Surrogate-model predictions for possibly hypothetical materials

TlCd(BrO₂)₃ (R3), oxygen interstitial | ML-HSE06 (remark: further charges may be stable) | transition level above valence band (0/-1) 1.81 eV
Ag₂GeS₃ (Cmc2₁), niobium atom occupying a germanium lattice site | ML-r2SCAN with HSE06 band edges (remark: further charges may be stable) | transition level above valence band (0/-1) 1.52 eV
Li3Zn2NbO6 (C2/m), N on O's site | ML-HSE06 (remark: further charges may be stable) | transition level above valence band (0/-1) 1.35 eV
CaHf(AsO₄)₂ (I4̄m2), missing oxygen atom | ML-DD-RSH-CAM (remark: further charges may be stable) | transition level above valence band (0/-1) 6.19 eV
Mn₂VS₃ (P6₃/mcm), lithium atom occupying a manganese lattice site | ML-r2SCAN with HSE06 band edges (remark: further charges may be stable) | transition level above valence band (0/-1) 0.34 eV
DyOF (R-3m), N on O's site | ML-r2SCAN with HSE06 band edges (remark: further charges may be stable; 4f levels left out) | transition level above valence band (0/-1) 2.41 eV
GaAlSb₂ (R3m), tungsten atom occupying an antimony lattice site | ML-r2SCAN+rVV10 with HSE06 band edges (remark: further charges may be stable) | transition level above valence band (0/-1) 0.24 eV
YMo2SbO9 (C2/c), Cl on O's site | ML-r2SCAN with HSE06 band edges (remark: further charges may be stable) | transition level above valence band (0/-1) 3.85 eV
BiSb₃Te₆ (R3m), missing antimony atom | ML-HSE06 (remark: further charges may be stable) | transition level above valence band (0/-1) 0.00 eV
Bi4Ge3O12 (I-43d), N on Ge's site | ML-HSE06 (remark: further charges may be stable) | transition level above valence band (0/-1) 2.14 eV
BeZnGe₂As₄ (I4̄), lithium atom occupying a zinc lattice site | ML-r2SCAN with HSE06 band edges (remark: further charges may be stable) | transition level above valence band (0/-1) 0.02 eV
Mg2Ti6NiO15 (C2/c), interstitial O | ML-r2SCAN with HSE06 band edges (remark: further charges may be stable) | transition level above valence band (0/-1) 2.41 eV
Ca₂SnSe₄ (Pnma), iron atom occupying a tin lattice site | ML-r2SCAN with HSE06 band edges (remark: further charges may be stable) | transition level above valence band (0/-1) 1.10 eV
Sr₃Si₂As₄ (C2/c), carbon atom occupying an arsenic lattice site | ML-r2SCAN+rVV10 with HSE06 band edges (remark: further charges may be stable) | transition level above valence band (0/-1) 0.41 eV
Li₂O₂ (P6₃/mmc), missing lithium atom | ML-HSE06 (remark: further charges may be stable) | transition level above valence band (0/-1) 0.82 eV
CdZn₄Se₄S (Imm2), lithium atom occupying a zinc lattice site | ML-HSE06 (remark: further charges may be stable) | transition level above valence band (0/-1) 0.05 eV
HfS₂ (P6₃/mmc), niobium atom occupying a hafnium lattice site | ML-r2SCAN+rVV10 with HSE06 band edges (remark: further charges may be stable) | transition level above valence band (0/-1) 1.58 eV
WS2 (P63/mmc), F on S's site | ML-r2SCAN (remark: further charges may be stable) | transition level above valence band (0/-1) 1.40 eV
AgLuO₂ (R3̄m), missing lutetium atom | ML-HSE06 (remark: further charges may be stable) | transition level above valence band (0/-1) 0.77 eV
BaAuSF (Cmme), O on F's site | ML-HSE06 (remark: further charges may be stable) | transition level above valence band (0/-1) 0.01 eV
La₂ScBiP₂Se₉ (P321), phosphorus on the selenium site | ML-r2SCAN+rVV10 with HSE06 band edges (remark: further charges may be stable) | transition level above valence band (0/-1) 0.57 eV
RbLaTe₂O₈ (C2/c), rubidium on the tellurium site | ML-r2SCAN with HSE06 band edges (remark: further charges may be stable) | transition level above valence band (0/-1) 1.75 eV
NaLiUS₃ (P2₁/m), uranium on the sulfur site | ML-r2SCAN+rVV10 with HSE06 band edges (remark: further charges may be stable) | transition level above valence band (0/-1) 1.80 eV
SrCN₂ (R3̄m), phosphorus atom occupying a nitrogen lattice site | ML-DD-RSH-CAM (remark: further charges may be stable) | transition level above valence band (0/-1) 5.05 eV
Sc₄TiGe₃O₁₄ (C2/m), scandium on the titanium site | ML-r2SCAN with HSE06 band edges (remark: further charges may be stable) | transition level above valence band (0/-1) 0.89 eV
CdBeTe2 (I-42d), N on Te's site | ML-r2SCAN+rVV10 with HSE06 band edges (remark: further charges may be stable) | transition level above valence band (0/-1) 0.08 eV
YTi₃N₅ (P2₁2₁2₁), nitrogen interstitial | ML-r2SCAN with HSE06 band edges (remark: further charges may be stable) | transition level above valence band (0/-1) 1.05 eV
Al₄SnGe₇As₄ (P1), missing arsenic atom | ML-r2SCAN+rVV10 with HSE06 band edges (remark: further charges may be stable) | transition level above valence band (0/-1) 0.42 eV
Cd₃BeTe₄ (P4̄3m), tin atom occupying a cadmium lattice site | ML-HSE06 (remark: further charges may be stable) | transition level above valence band (0/-1) 1.97 eV
Fr₂Ga₂As₂O₇ (Imm2), magnesium atom occupying a gallium lattice site | ML-r2SCAN with HSE06 band edges (remark: further charges may be stable) | transition level above valence band (0/-1) 1.57 eV
LaY7O12 (C2/c), La on Y's site | ML-r2SCAN with HSE06 band edges (remark: further charges may be stable) | transition level above valence band (0/-1) 5.24 eV
Cu₂CdGeS₄ (Pmn2₁), lithium atom occupying a cadmium lattice site | ML-HSE06 (remark: further charges may be stable) | transition level above valence band (0/-1) 0.08 eV